Properties predicted by machine learning for possibly hypothetical materials (not first-principles results):

With ML-r²SCAN+rVV10, we obtain for InB2Sb3 in Cc (at 300 K) a lattice thermal conductivity κ_pure of isotopically pure material of 19.6 W/(m K). Calculations on Mg5Be10Si6N18 in Cc with ML-r²SCAN yield an estimated bandgap energy of 4.53 eV. With ML-r²SCAN, from the Fermi surface, we obtain for CaLa4Ga3 in I4/mcm an average plasma frequency ω_p of 1.67 eV. With ML-r²SCAN, we obtain for amorphous W35B45Al14Mo6 (remark: a learned potential made the glass; the modulus is about 15% above a fully relaxed glass's) a Young's modulus (Y) of 258 GPa. With ML-r²SCAN+rVV10, we obtain for monolayer WSSe (Se side down) on Tl(10-10) an unrelaxed work of separation W_sep of 0.37 J m⁻². With ML-r²SCAN+rVV10, we obtain for amorphous As24Ge23Se53 (remark: a learned potential made the glass) a formation energy of -0.10 eV/atom. Calculations on the interface between IrY and HfO2 with ML-r²SCAN (remark: a learned potential made the glass) yield an unrelaxed work of separation of 3.20 J m⁻². Calculations on VTa2Zr2 in C2/m with ML-r²SCAN yield an estimated bandgap energy of 0.00 eV. With ML-r²SCAN, we obtain for In2Ag3 in Fdd2 a ΔH_f of 0.01 eV/atom. With ML-r²SCAN, we obtain for a-Si46Mg44H10 (ρ = 2.165 g/cm³) (remark: a learned potential made the glass) a low-frequency dielectric constant of 14.6. Calculations on the point defect V_Ag× in AgYO2 in Pna2_1 (Ag-rich chemical potentials) with ML-r²SCAN yield a formation energy E_f of 0.95 eV. Calculations on Zr2WO7 in Pc (at 300 K) with ML-r²SCAN yield a lattice thermal conductivity κ_pure of isotopically pure material of 3.24 W/(m K).